Surrogate-model predictions:

crystal	symmetry	case	functional	surface energy [J/m2]
Ti₂N (dititanium nitride)	R-3m, no. 166	(01-15) slab	ML-r2SCAN	2.03